Cu7La3O8TlZr21 [Pm, no. 6] / ML-DFT (r2SCAN) / plasma frequency: 1.84 eV
silver iron sulfide(210) slab [Pna21, no. 33] / ML-DFT (r2SCAN) / ionization potential: 5.95 eV